Q: What does ML-DFT-r2SCAN give for LaMgZnIn2 intermetallic (space group I-4m2)?
A: The cv at 298 K is 0.260 J g⁻¹ K⁻¹.

Task: estimate the ML-r²SCAN+rVV10 result for Ca10Te4O3 (space group Pmmm).
Answer: reflectivity at the bottom of the spectral dip 11.1 %

Q: What does ML-DFT-r2SCAN give for Ba2MgGa2 intermetallic (space group Immm)?
A: The imaginary dielectric function ε2(633 nm) is 15.0.

Task: estimate the ML-DFT-r2SCAN result for NaLa2OsO6 (sodium lanthanum osmium oxide) (space group Fm-3m).
Answer: bulk modulus 130 GPa

Q: What does ML-DFT-r2SCAN give for the (001) surface of Ca3Nb2O8 (calcium niobium oxide) (space group P-1) (from the bulk band edges)?
A: The EA is 2.28 eV.

Task: estimate the ML-DFT-r2SCAN result for KCaH3 (potassium calcium hydride) (space group P63/mmc).
Answer: predicted band-gap deformation potential dE_g/d ln V -0.13 eV

Q: What does ML-r²SCAN with HSE06 band edges give for Mg-site Tm in Mg3V2O8 (magnesium vanadium oxide) (space group R-3m) (optimal growth conditions for forming the defect) (remark: further charges may be stable)?
A: The defect formation energy ΔHD,q (q = +1, EF = EV) is -1.96 eV.

Q: What does ML-DFT-r2SCAN give for Sr2Ir4AgGa3 intermetallic (space group P-4m2)?
A: The imaginary part of the dielectric constant due to interband transitions at 0.5 eV is 51.